ML estimates for real and hypothetical materials (not simulated directly)

Calculations on Ti11VIn3B6 in Pm-3m with ML-r²SCAN (remark: without LO-TO splitting) yield a top zone-centre optical mode of 640 cm⁻¹.

With ML-PBEsol+U, we obtain for Ag5MnZrNbO5F6 in P4 (remark: without LO-TO splitting) a top zone-centre optical mode of 764 cm⁻¹.

Calculations on triclinic La2ZnSiO6 in P-1 with ML-r²SCAN (remark: without LO-TO splitting) yield a top zone-centre optical mode of 917 cm⁻¹.

With ML-r²SCAN, we obtain for monoclinic Th3As3CS12O2 in Cm (remark: without LO-TO splitting) a top zone-centre optical mode of 1393 cm⁻¹.

With ML-r2SCAN+U, we obtain for trigonal Co2TaAsO6 in P-3 (remark: without LO-TO splitting) a top zone-centre optical mode of 829 cm⁻¹.

With ML-r²SCAN, we obtain for cubic Zn6In2N in Fm-3m (remark: without LO-TO splitting) a top zone-centre optical mode of 429 cm⁻¹.

With ML-r2SCAN+U, we obtain for rhombohedral Cr3Rh2O12 in R-3 (remark: without LO-TO splitting) a top zone-centre optical mode of 983 cm⁻¹.

Calculations on tetragonal Fe4AsN3 in P4bm with ML-r²SCAN (remark: without LO-TO splitting) yield a top zone-centre optical mode of 693 cm⁻¹.

Calculations on monoclinic Fr2GaCl2F8 in C2/c with ML-r²SCAN (remark: without LO-TO splitting) yield a top zone-centre optical mode of 678 cm⁻¹.

With ML-r²SCAN, we obtain for orthorhombic MgAl6SiAs8 in Pmn2_1 (remark: without LO-TO splitting) a top zone-centre optical mode of 415 cm⁻¹.

Calculations on cubic CuSnY4S8 in F-43m with ML-r²SCAN (remark: without LO-TO splitting) yield a top zone-centre optical mode of 313 cm⁻¹.

With ML-r2SCAN+U, we obtain for MnO2 in I4/m (remark: without LO-TO splitting) a top zone-centre optical mode of 761 cm⁻¹.

With ML-r²SCAN, we obtain for cubic Pr3ErO6 in Ia-3 (remark: without LO-TO splitting) a top zone-centre optical mode of 553 cm⁻¹.

Calculations on Y4Hf2Ti4Sn3Ge3 in R3m with ML-r²SCAN (remark: without LO-TO splitting) yield a top zone-centre optical mode of 265 cm⁻¹.

With ML-r²SCAN, we obtain for NaLiTi4Nb3P3O24 in R-3c (remark: without LO-TO splitting) a top zone-centre optical mode of 1110 cm⁻¹.

Calculations on trigonal SrCoSbO6 in P312 with ML-r2SCAN+U (remark: without LO-TO splitting) yield a top zone-centre optical mode of 684 cm⁻¹.